| Formula | Symmetry | Theory | Transverse contraction ratio |
|---|---|---|---|
| GeLa5 | Cmmm | ML-r²SCAN | 0.270 |
| YMnCoGe2 | I-4m2 | ML-r²SCAN | 0.232 |
| Ge3Ni4Si | Pm | ML-r²SCAN | 0.297 |
| C2Hf4LaS | P-6m2 | ML-r²SCAN | 0.242 |
| HgPPt5 | P4/mmm | ML-r²SCAN | 0.381 |
| Pu7Zn8RuO24 | P63/m | ML-r²SCAN | 0.342 |
| Al2AuMg3 | P4/mmm | ML-r²SCAN | 0.336 |
| RuSn2Sr | P21/m | ML-r²SCAN | 0.330 |
| YSc3Sb4 | Cmmm | ML-r²SCAN | 0.252 |
| BaCF2O3Zn | P63/m | ML-r²SCAN | 0.290 |
| Sc3Ni2Zn4 | C2/m | ML-r²SCAN | 0.330 |
| Ir2NbTi3 | Cmmm | ML-r²SCAN | 0.307 |